# Approximate values from a learned model for possibly hypothetical materials

an ML model of the study of adsorption in HSE06 (starting from r2SCAN's structures) run on Ti3Ni3VAlSi4(0001) slab (R3m) finished: adsorption energy E_ads of H at the HSE06 level = -0.73 eV
ML-RPBE run on Ni-Co-Ga compound Ni4Co5Ga (C2/m), (510) facet finished: H adsorption energy (RPBE) = -0.48 eV
an ML model of the study of adsorption in HSE06 (starting from r2SCAN+rVV10's structures) run on Hf35TlSn3GeC28Sb10(0001) slab (R3) finished: adsorption energy E_ads of S at the HSE06 level = 0.18 eV
ML-RPBE run on La-Zn compound La2Zn3 (Cmcm), (010) facet finished: H adsorption energy (RPBE) = -0.40 eV
an ML model of the study of adsorption in HSE06+D4 (starting from r2SCAN's structures) run on Sr2IrSbN(103) slab (P4/mmm) finished: energy change on hydrogen adsorption using the HSE06 hybrid functional with Grimme's D4 dispersion = -0.59 eV
ML-BEEF-vdW, on RPBE's structures run on V-Rh-Bi compound V6Rh7Bi7 (Pca2_1), (010) facet finished: ΔE_ads of O* (DFT, BEEF-vdW) = 0.14 eV
ML-RPBE run on AcNiAl (C2/m), (11-2) surface finished: H adsorption energy (RPBE) = -0.55 eV
ML-DFT-r2SCAN run on SmRh4B4 (P42/nmc), (210) surface finished: DFT-r2SCAN adsorption energy of atomic hydrogen = -0.63 eV
ML-RPBE run on V2O5 (vanadium oxide) (Fm-3m), (100) facet finished: H adsorption energy (RPBE) = -0.97 eV
an ML model of the study of adsorption in HSE06 (starting from r2SCAN's structures) run on Nb3Al2C (niobium aluminum carbide) (P4_132), (110) facet finished: adsorption energy E_ads of H at the HSE06 level = -1.12 eV
ML-DFT-r2SCAN run on Ta-Ga-Bi compound Ta2GaBi3 (Amm2), (001) facet finished: DFT-r2SCAN adsorption energy of atomic oxygen = -0.37 eV
an ML model of the study of adsorption in HSE06+D4 (starting from r2SCAN's structures) run on NaCaCr4S8 (sodium calcium chromium sulfide) (F-43m), (100) facet finished: energy change on sulfur adsorption using the HSE06 hybrid functional with Grimme's D4 dispersion = 0.05 eV
an ML model of the study of adsorption in HSE06 (starting from r2SCAN's structures) run on Li9NbTeO9(11-20) slab (R-3) finished: adsorption energy E_ads of S at the HSE06 level = 0.19 eV
ML-BEEF-vdW, on RPBE's structures run on Zr2TiMnC4 (P3m1), (11-21) surface finished: ΔE_ads of H* (DFT, BEEF-vdW) = -0.82 eV
an ML model of the study of adsorption in HSE06 (starting from r2SCAN's structures) run on Ga2Mo3O12 (gallium molybdenum oxide) (Ia-3d), (100) facet finished: OH adsorption energy (HSE06) = 2.29 eV
ML-RPBE run on MgRhGe (magnesium rhodium germanide) (Pnma), (101) facet finished: H adsorption energy (RPBE) = -0.41 eV
an ML model of the study of adsorption in HSE06 (starting from r2SCAN's structures) run on Nb3Zn3C (Fd-3m), (111) surface finished: OH adsorption energy (HSE06) = -2.20 eV
an ML model of the study of adsorption in HSE06+D4 (starting from r2SCAN's structures) run on Mn-Pd-Al compound MnPdAl2 (P4/mmm), (102) facet finished: energy change on chlorine adsorption using the HSE06 hybrid functional with Grimme's D4 dispersion = -1.53 eV
ML-RPBE run on LaHf2N3 (lanthanum hafnium nitride) (P-3m1), (0001) facet finished: N adsorption energy (RPBE) = -0.25 eV
an ML model of the study of adsorption in HSE06+D4 (starting from r2SCAN+rVV10's structures) run on Cr-Hg-V compound Cr2HgV (P4/mmm), (001) facet finished: energy change on oxygen adsorption using the HSE06 hybrid functional with Grimme's D4 dispersion = 0.77 eV
ML-RPBE run on Nb-Ni compound NbNi5 (P2/m), (001) facet finished: CO adsorption energy (RPBE) = -1.51 eV
an ML model of the study of adsorption in HSE06 (starting from r2SCAN's structures) run on ReO2 (rhenium oxide) (I4/m), (110) facet finished: OH adsorption energy (HSE06) = 0.00 eV
an ML model of the study of adsorption in HSE06+D4 (starting from r2SCAN's structures) run on W-Cu-V compound WCuV (Pnma), (112) facet finished: OH adsorption energy (HSE06+D4) = -1.89 eV
ML-DFT-r2SCAN run on U-Mg-Co compound UMg3Co4 (P4/mmm), (112) facet finished: DFT-r2SCAN adsorption energy of atomic fluorine = -2.09 eV
ML-RPBE run on Os-Ag compound OsAg2 (Immm), (031) facet finished: N adsorption energy (RPBE) = 0.48 eV
ML-DFT-r2SCAN run on Sc6GaP2S3(001) slab (C2/m) finished: DFT-r2SCAN adsorption energy of atomic nitrogen = -1.26 eV
ML-RPBE run on Rh4SnSb (rhodium tin antimonide) (P2_1/m), (30-1) facet finished: S adsorption energy (RPBE) = -1.46 eV
ML-BEEF-vdW, on RPBE's structures run on Y5Sb4O(001) slab (I4/mmm) finished: ΔE_ads of O* (DFT, BEEF-vdW) = -0.50 eV
ML-RPBE run on Sr2TiRuO6 (strontium titanium ruthenium oxide) (P2_1/c), (001) facet finished: Cl adsorption energy (RPBE) = -1.23 eV
ML-RPBE run on U6Ni16Ge7 (uranium nickel germanide) (Fm-3m), (110) facet finished: C adsorption energy (RPBE) = 1.43 eV
an ML model of the study of adsorption in HSE06 (starting from r2SCAN's structures) run on TiSi2 (titanium silicide) (Pnma), (101) facet finished: CO adsorption energy (HSE06) = -1.29 eV
ML-BEEF-vdW, on RPBE's structures run on CaY3Si2 (I4/mcm), (001) surface finished: ΔE_ads of H* (DFT, BEEF-vdW) = -0.83 eV